# Learned estimates of DFT results for real and hypothetical materials (not first-principles results)

Q: What does ML-r²SCAN+rVV10 give for Hf3AlN in Cmcm?
A: The G is 111 GPa.

Q: What does ML-r²SCAN+rVV10 give for amorphous Si56Na33Cu11 oxide (remark: a learned potential made the glass)?
A: The Young's modulus (Y) is 53 GPa.

Task: estimate the ML model of the study of adsorption in HSE06 (starting from r²SCAN's structures) result for the (01-12) surface of Gd3ScO6 in R-3.
Answer: HSE06-calculated chlorine adsorption energy ΔE_Cl -0.29 eV

Task: estimate the ML-r²SCAN with HSE06 band edges result for Li at an interstitial site (Li_i) in CrSiTeO8 in P2_1/c (remark: further charges may be stable).
Answer: (+/0) CTL above the VBM 2.69 eV

Q: What does ML-r²SCAN+rVV10 with HSE06 band edges give for a Ru (0001) coating on NaTaO3 (010) (orthorhombic perovskite type)?
A: The barrier height ΦBn is 0.47 eV.

Task: estimate the ML-r²SCAN, quasi-harmonic to first order result for TiW in P-6m2.
Answer: direction-averaged linear expansion coefficient αL(300 K) computed with the r2SCAN functional 6.0 ×10⁻⁶ K⁻¹

Q: What does ML-r2SCAN give for the (10-10) surface of Tb7Y3In8CoNi7 in P-62m?
A: The surface energy per unit area is 1.29 J/m2.

Task: estimate the ML-HSE06 + spin-orbit coupling result for the In0.0625Al0.9375As0.3125P0.6875/In0.125Al0.875As0.375P0.625 heterojunction on GaAs(001) (remark: this method failed a lab check).
Answer: conduction-band offset (In0.125Al0.875As0.375P0.625 minus In0.0625Al0.9375As0.3125P0.6875) 0.08 eV

Task: estimate the ML-r²SCAN+rVV10 with HSE06 band edges result for F-43m CdS (111)A on top of P-3m1 SnSe2 (0001).
Answer: valence-band offset (CdS minus SnSe2) 0.50 eV

Task: estimate the ML-HSE06 result for NiBaMn3O8 in Cm.
Answer: estimated energy band gap 2.93 eV

Q: What does ML-r2SCAN give for the (210) surface of Sn2GeN4 in Fd-3m?
A: The E_vac − E_VBM is 5.30 eV.

Task: estimate the ML-r2SCAN result for RhSr3N3 in P6_3/m.
Answer: estimated energy band gap 0.00 eV